Predictions of a model fitted to DFT (not simulated directly).

Task: estimate the ML-r²SCAN + spin-orbit coupling result for BaCaPAt (R3m).
Answer: spin splitting ΔEVB 0.22 meV

Q: What does ML-r²SCAN+rVV10 give for RbHgTeBr (Pmma, No. 51)?
A: The C11 is 29 GPa.

Task: estimate the ML-DFT (r2SCAN) result for Ca2Pt3IrGa4 (P-4m2, No. 115).
Answer: density of states at the Fermi energy including spin-orbit interaction 0.364 per eV per atom

Task: estimate the ML-DFT (r2SCAN) result for Ni5Cu4B2 (Pmmn).
Answer: Young's modulus of elasticity 203 GPa